## Sr2Li6La16Pr12Zn8Ga3 (100) surface in I4/mmm
ML-r2SCAN results
work function φ: 2.93 eV